Approximate values: calculated results with some random noise added.

The approximate r2SCAN value of the ΔEm ([0 0 1] direction) for H_i diffusion in β-Si3N4 (P63/m, -1 charge state) is 0.7 eV.
This section concerns S_Si in the film at the a-Ti0.50Si0.50/Si interface (sample 6, site 1, neighbors: 2 Ti, 4 Si), whose ΦBn shift in approximate r2SCAN (VASP, relaxed) is about -0.10 eV.
Next is germanium incorporated on aluminum, gallium or indium sites at the interface between In0.5Al0.5P and the In0.5Ga0.5P(001) substrate (2D concentration of 1.55×10¹⁴ atoms per cm²), where approximate r2SCAN puts the interface segregation energy with respect to a bulk-like site in In0.5Al0.5P at 0.0 eV.
If approximate r2SCAN+rVV10 with HSE06 band edges is used for PtS2 on MoSi2N4 (remark: this method failed a lab check: barrier for holes), the resulting valence band offset (MoSi2N4 relative to PtS2) is 1.3 eV.
Going by approximate r2SCAN with hybrid band edges, the ΔEc (Al0.8Ca0.2O1.4 minus GaP) for GaP with an a-Al0.8Ca0.2O1.4 overlayer (remark: a learned potential made the glass; this method failed its lab check) should be about 2.08 eV.
Within approximate r2SCAN, the metastable (2-/3-) CTL above the VBM for the complex formed by Ti incorporated on the Hf sublattice and Sn incorporated on the Hf sublattice (Ti_Hf–Sn_Hf) in baddeleyite-type HfO2 comes to about 3.8 eV.
The short answer is that the approximate r2SCAN (VASP, relaxed, spin orbit: False) ΦBn shift for silicon contacted by amorphous Hf0.50Si0.50 (sample 1) with B in place of Si at site 1 of plane 3 (4 neighboring Si atoms) is 0.67 eV.
The approximate HSE06+SOC prediction for the segregation energy ΔE_seg vs. bulk of a-Ti0.50(Si,Ge)0.50/Si0.5Ge0.5 contact sample #2 with Si-site Se (plane 1, site #1, neighbors 3 × Ti, 2 × Ge, 1 × Si) is -2.45 eV.
For the complex formed by a H interstitial defect and F incorporated on the O sublattice (H_i–F_O) in C-type Y2O3, approximate HSE06 gives the metastable (+/0) CTL below the CBM as 4.64 eV.
Note that the approximate HSE06 E_bind (isolated defects minus complex) for Fermi energy at the conduction band edge for the complex formed by P incorporated on the Si sublattice and Ga incorporated on the Si sublattice (P_Si–Ga_Si) in α-quartz SiO2 (remark: the host may rearrange around Ga_Si–P_Si(-2)) is 0.2 eV.
Within the approximate r2SCAN approximation, the upper bound for the barrier height of long-range 3-D migration for Zr_i diffusion in AlN (+2 charge state) takes the value 2.69 eV.
Here the segregation energy ΔE_seg vs. bulk for the indium interstitial at site 2 (2 Ti and 6 Si neighbours) in an amorphous Ti0.50Si0.50 contact layer on silicon (sample 21) is given by approximate r2SCAN (VASP, relaxed, spin orbit: False) as -1.1 eV.
According to approximate r2SCAN (Ansatz, unrelaxed), the ΦBn shift for B for Si in plane 1 (site 2, with 4 Zr and 3 Si as neighbours) at a contact of amorphous Zr0.50Si0.50 on Si, sample 4 equals about -0.11 eV.
